Machine-learning estimates, not calculations

surrogate r²SCAN+rVV10 run on fcc Th(110) covered by MoSi2-type TaNi2(001) finished: interfacial work of separation = 3.53 J m⁻²
surrogate r²SCAN+rVV10 run on hexagonal TiSe(10-10) covered by β-Mo2N(001) finished: interfacial work of separation = 2 J m⁻²
surrogate r²SCAN+rVV10 run on trigonal SnS2(0001) covered by hexagonal Mo2GaC(0001) (remark: this method failed a lab check: work of separation) finished: interfacial work of separation = 3.01 J m⁻²
surrogate r²SCAN+rVV10 run on aragonite-type NdBO3(100) covered by marcasite-type NiSb2(010) (remark: this method failed a lab check: work of separation) finished: interfacial work of separation = 0.69 J m⁻²
surrogate r²SCAN+rVV10 run on rhombohedral MgCN2(11-20) covered by rhombohedral Ti5Al2C3(0001) (remark: this method failed a lab check: work of separation) finished: interfacial work of separation = 2.11 J m⁻²
surrogate r²SCAN+rVV10 run on Mg(0001) on O-ended PtCoO2(01−11) (delafossite structure) (remark: this method has passed no lab check, and failed one on pairs that react) finished: interfacial work of separation = 3.18 J m⁻²
surrogate r²SCAN+rVV10 run on orthorhombic TiGe2(010) covered by trigonal Ni2In3(10-10) finished: interfacial work of separation = 2.38 J m⁻²
surrogate r²SCAN+rVV10 run on cubic ZrRh3(110) covered by hexagonal ZrNi3(10-10) finished: interfacial work of separation = 4.34 J m⁻²